Estimates, from a fitted model

# ML-estimated highest phonon frequency [THz]; ML-estimated enthalpy of formation from the elements [eV/atom]; ML-estimated bulk modulus [GPa]; ML-estimated thermal conductivity κ [W/(m K)]; ML-estimated Debye characteristic temperature [kelvin]
Br$_{3}$Cl$_{8}$Sb (P$\bar{1}$, #2): 12.7, -0.48, 8.4, 0.96, 126
PCl$_{5}$ (C2/c, #15): 17.9, -0.75, 7.7, 1.24, 162
Eu-Ba-Mg compound Eu$_{0.1}$Ba$_{0.9}$Mg$_{5}$: 8.11, -0.06, 28.6, 14.2, 275
Mn$_{0.61}$Fe$_{0.39}$CO$_{3}$: 43.4, -1.70, 110, 3.59, 504
Zr-Al-Sn compound Zr$_{2}$AlSn: 10.00, -0.64, 103, 18.9, 321
Na$_{4}$Pb$_{3}$O$_{10}$Se$_{2}$: 23.0, -1.40, 41.6, 1.11, 249
cesium chromium chloride CsCr$_{2}$Cl$_{7}$: 11.3, -1.62, 16.9, 1.10, 197
Ge$_{0.07}$Pb$_{0.93}$Se: 1.52, -0.48, 51, 1.33, 169
RbTa(GeS$_{3}$)$_{3}$: 14.5, -0.74, 21.9, 0.93, 218
CeTe4As12: 7.38, -0.27, 40.6, 1.24, 217
HLa(CN$_{2}$)$_{2}$: 86.4, -0.61, 79, 3.80, 391
MnPdF6: 17.6, -2.06, 24.6, 2.74, 308
Sn3PSe5F: 13.3, -0.54, 25.1, 0.69, 160
Fe2RuF6: 15.8, -2.17, 98, 3.24, 370
zirconium titanium tantalum carbide Zr$_{0.8}$Ti$_{0.2}$Ta$_{3}$C$_{4}$: 20.8, -0.84, 308, 33.1, 619
europium barium neodymium sulfide EuBaNd$_{4}$S$_{8}$: 9.57, -2.41, 70, 1.07, 270